These calculated values have been blurred a little, so none is exact

Crystal	Space group	System	Functional	Remark	Result
cubic scandium oxide	-	fluorine–hydrogen complex (F_O–Hᵢ)	approximate HSE	-	pair binding energy (F_O (q = +1) + Hᵢ (q = -1) → (F_O–Hᵢ) (q = 0), energy cost of separating the pair) -0.25 eV
CuAu-type InGaAs₂	-	beryllium–sulfur complex (Be_Ga–S_As), compositionally ordered alloy	approximate HSE	-	pair binding energy (neutral pair from neutral constituents, energy cost of separating the pair) 0.83 eV
4H-silicon carbide	-	phosphorus–titanium complex (P_C–Ti_Si)	approximate HSE	-	pair binding energy (neutral pair from neutral constituents, energy cost of separating the pair) 1.27 eV
baddeleyite (zirconia)	-	calcium–titanium complex (Ca_Zr–Ti_Zr)	approximate HSE	the host may rearrange around Ca_Zr–Ti_Zr(+1); a lower state of Ca_Zr–Ti_Zr(+1) may be missing; the host may rearrange around Ca_Zr(0)	pair binding energy (Ca_Zr (q = 0) + Ti_Zr (q = +1) → (Ca_Zr–Ti_Zr) (q = +1), energy cost of separating the pair) 0.61 eV
cubic yttrium oxide	-	hafnium–nitrogen complex (Hf_Y–N_O)	approximate HSE	-	pair binding energy (Hf_Y (q = +1) + N_O (q = -1) → (Hf_Y–N_O) (q = 0), energy cost of separating the pair) 0.52 eV
hafnium oxide	Pca2₁	magnesium–magnesium complex (Mg_Hf–Mg_Hf)	approximate HSE	the host may rearrange around Mg_Hf(0)	pair binding energy (Mg_Hf (q = -2) + Mg_Hf (q = 0) → (Mg_Hf–Mg_Hf) (q = -2), energy cost of separating the pair) 0.86 eV
wurtzite AlN	P63mc	Zn on Al's site next to interstitial H	approximate HSE	-	pair binding energy (Zn_Al (q = -1) + Hᵢ (q = +1) → (Zn_Al–Hᵢ) (q = 0), energy cost of separating the pair) 1.54 eV
diamond cubic silicon	-	boron–iron complex (B_Si–Feᵢ)	approximate HSE	-	pair binding energy (Fermi energy at mid-gap, energy cost of separating the pair) 0.53 eV